Predictions of a model fitted to DFT for materials that may not exist

Calculations on the CuZn(110)/B-terminated Mo2B(001) (CuAl2 structure) interface with ML-r2SCAN+rVV10 (remark: this method failed a lab check) yield a work of separation of 3.2 J/m^2.
With ML-r2SCAN+rVV10, we obtain for Ga(010) on MoO2(−101) (tugarinovite structure) (remark: this method failed a lab check) a work of separation of 1.1 J/m^2.
Calculations on the W(110)/Sr-terminated SrVO3(001) (cubic perovskite structure) interface with ML-r2SCAN+rVV10 (remark: this method failed a lab check) yield a work of separation of 1.4 J/m^2.
With ML-r2SCAN+rVV10, we obtain for the Pb(001)/Sr-terminated SrSnO3(010) (orthorhombic perovskite structure) interface (remark: this method failed a lab check) a work of separation of 0.5 J/m^2.
With ML-r2SCAN+rVV10, we obtain for the Os(0001)/NaF(001) (rock salt structure) interface (remark: this method failed a lab check) a work of separation of 0.4 J/m^2.
Calculations on CuZn(110) on Ni2B(112) (CuAl2 structure) with ML-r2SCAN+rVV10 (remark: this method failed a lab check) yield a work of separation of 3.5 J/m^2.
With ML-r2SCAN+rVV10, we obtain for the Ir(001)/In2O3(11−20) (corundum structure) interface (remark: this method failed a lab check) a work of separation of 2.3 J/m^2.
Calculations on the Ce(001)/N-terminated TaN(11−21) (ε-TaN structure) interface with ML-r2SCAN+rVV10 (remark: this method failed a lab check) yield a work of separation of 3.3 J/m^2.
With ML-r2SCAN+rVV10, we obtain for the Cu(111)/B-terminated AlB2(0001) (aluminium diboride structure) interface (remark: this method failed a lab check) a work of separation of 3.3 J/m^2.
Calculations on the La(111)/CaF2(111) (fluorite structure) interface with ML-r2SCAN+rVV10 (remark: this method failed a lab check) yield a work of separation of 0.6 J/m^2.
With ML-r2SCAN+rVV10, we obtain for the NiAl(110)/CaF2(110) (fluorite structure) interface (remark: this method failed a lab check) a work of separation of 0.6 J/m^2.
With ML-r2SCAN+rVV10, we obtain for the Pt(001)/W2C(101) (ζ-Fe2N structure) interface (remark: this method failed a lab check) a work of separation of 4.7 J/m^2.